Surrogate-model predictions

F-43m ZnS(111)A on Fm-3m Li2Se(111) by estimated r2SCAN+rVV10 -> interface separation energy 0.56 J/m2
R-3m LiRhO2(10-14)/P-31m BaSb2O6(11-20) stack by estimated r2SCAN+rVV10 -> interface separation energy 2.06 J/m2
Cmcm ScGe(111)/P6_3/mmc Zr2InN(0001) stack by estimated r2SCAN+rVV10 -> interface separation energy 2.99 J/m2
Fm-3m YPo(100)/I4_1/amd Mo2N(001) stack by estimated r2SCAN+rVV10 -> interface separation energy 1.55 J/m2
Fm-3m Ir2P(110)/Pna2_1 MgSiN2(100) stack by estimated r2SCAN+rVV10 (remark: this method failed a lab check: work of separation) -> interface separation energy 2.13 J/m2
Pnma MoGe2(001)/P4/mmm TaRu(110) stack by estimated r2SCAN+rVV10 -> interface separation energy 4.24 J/m2
F-43m HfPdSn(100)/P4/nmm PbClF(001) stack by estimated r2SCAN+rVV10 -> interface separation energy 0.78 J/m2
P6_3/mmc Mo2GaC(10-12)/Cmcm YSi(010) stack by estimated r2SCAN+rVV10 -> interface separation energy 2.28 J/m2
Pnma MoGe2(101)/P6_3/mmc AuSn(10-11) stack by estimated r2SCAN+rVV10 -> interface separation energy 1.89 J/m2
Pnma BaBr2(001)/P-3m1 SrZn2P2(0001) stack by estimated r2SCAN+rVV10 -> interface separation energy 0.42 J/m2
Mg(0001) coating on WSi2(101) by estimated r2SCAN+rVV10 (remark: this method has passed no lab check, and failed one on pairs that react) -> work of interfacial separation per unit area 2.09 J/m2
Pmmn Cu3Ge(001)/Fm-3m Cu(111) stack by estimated r2SCAN+rVV10 -> interface separation energy 2.67 J/m2